Neural-network predictions for materials that may not exist:

1. Cu₂HgGeS₄(001) (I4̄2m) on Si(100) (Fd3̄m), fit 3: ML-r2SCAN+rVV10 with HSE06 band edges VBM of Cu₂HgGeS₄ relative to Si -0.09 eV
2. Y₂GeTe₄ (No. 227): ML-r2SCAN and r2SCAN+rVV10 low-frequency dielectric constant 22.1
3. amorphous Ca86Si14 oxide: ML-DFT (r2SCAN) (remark: a learned potential made the glass) static relative permittivity 12.7
4. MoSe₂ monolayer–a-La₀.₈Ta₀.₂O₁.₇ interface: ML-r2SCAN with hybrid band edges (remark: a learned potential made the glass; this method failed a lab check) ΔEc (La₀.₈Ta₀.₂O₁.₇ relative to MoSe₂) 3.24 eV
5. Mg₆In₅Sn (No. 65): ML-DFT (r2SCAN) E_f -0.13 eV atom⁻¹
6. amorphous Zr₀.₆Ca₀.₄Ox: ML-r2SCAN+rVV10 (remark: a learned potential made the glass) formation energy -3.54 eV atom⁻¹
7. Ti₄SnIr₂Ru (No. 218): ML-DFT (r2SCAN) modulus of rigidity 76 GPa
8. strontium gallium tantalate (No. 87): ML-DFT (r2SCAN) isotopically pure average lattice thermal conductivity at 300 K (r2SCAN, BTE) 4.4 W/m-K
9. amorphous Al₀.₄₁Hf₀.₃₁Si₀.₂₈Ox: ML-r2SCAN+rVV10 (remark: a learned potential made the glass) elastic modulus 118 GPa
10. In0.125Al0.375Ga0.5N/In0.125Ga0.875N on AlN(10−10): ML-HSE06+SOC (remark: this method failed a lab check) VBM of In₀.₁₂₅Al₀.₃₇₅Ga₀.₅N relative to In₀.₁₂₅Ga₀.₈₇₅N -0.31 eV
11. Ba₂Fe₂As₄O₁₁ (No. 140): ML-PBE0 low-frequency dielectric constant 10.6
12. (011̄2) Mn₂Ir₃Al surface (No. 164): ML-RPBE adsorption energy of atomic nitrogen at the GGA-RPBE level -0.52 eV
13. FrPdTe (No. 12): ML-DFT (r2SCAN) K0 19.6 GPa
14. Rb2LiLuSb2 (Ibam): ML-r2SCAN+rVV10 effective mass of holes 0.80 m_e
15. CaRh2O4 (Fd-3m): ML-DFT (r2SCAN) effective mass of electrons 0.98 m_e
16. BaSi4O9 (P-6c2), P on Si's site: ML-r2SCAN with HSE06 band edges (remark: further charges may be stable) charge-state transition level (+1/0) referenced to the VBM 4.99 eV
17. amorphous Ta₀.₆Si₀.₄Ox: ML-DFT (r2SCAN) (remark: a learned potential made the glass) formation energy -2.92 eV atom⁻¹
18. Ga₂O₃(0001) (R3̄c) grown on ZrO₂(100) (P4₂/nmc): ML-r2SCAN+rVV10 (remark: this method failed a lab check) W_sep 2.02 J m⁻²
19. P₁₄H₁₄N₄O₇ (No. 4): ML-r2SCAN+rVV10 predicted E_gap 3.41 eV
20. amorphous SiO2/HfO2 with an oxide layer of 75% Ag and 25% Ga: ML-DFT (r2SCAN) (remark: a learned potential made the glass; this method failed a lab check; the HfO2 is largely crystalline) threshold voltage shift ΔVth -0.795 V
21. Al₇In₈GaSe₂₄ (No. 9), Se-site F: ML-r2SCAN+rVV10 with HSE06 band edges (remark: further charges may be stable) charge-state transition level (+1/0) referenced to the VBM 1.59 eV
22. Gd₃AlCrS₇ (No. 148): ML-DFT (r2SCAN) ion-clamped dielectric constant (r²SCAN) 7.80
23. Na3Sb(CuO3)2 (P21/c): ML-HSE06 with spin-orbit coupling predicted E_gap 3.64 eV
24. (010) seleninyl fluoride surface (No. 29): ML-r2SCAN+rVV10 surface formation energy 0.18 J m⁻²
25. Ir₈In₂P (No. 123): ML-DFT (r2SCAN) modulus of rigidity 114 GPa
26. (101) Cu₂ZnSrSe₄ surface (No. 82): ML-DFT (r2SCAN) surface formation energy 0.36 J m⁻²
27. (010) Mg₂TiS₄ surface (No. 65): an ML model of the study of adsorption in HSE06 (starting from r2SCAN+rVV10's structures) E_ads of CO (HSE06) -0.43 eV
28. Zn5Cd5B6O18F2 (Cm), (30-2) surface: ML-DFT (r2SCAN) surface formation energy 0.82 J m⁻²
29. Ba2AlO3Cl (P4/nmm): ML-r2SCAN+rVV10 modulus of rigidity 37.4 GPa
30. Mg₃ZnSe₄ (No. 215), Zn-site Li: ML-r2SCAN+rVV10 with HSE06 band edges (remark: further charges may be stable) charge-state transition level (0/-1) referenced to the VBM 0.88 eV
31. K₅ErMo₄O₁₆ (No. 15), at 300 K: ML-DFT (r2SCAN) κ_lat without phonon-isotope scattering 0.70 W/m-K
32. Ni(111)/NiSi₂(110) interface: ML-r2SCAN+rVV10 (remark: this method failed a lab check) W_sep 4.04 J m⁻²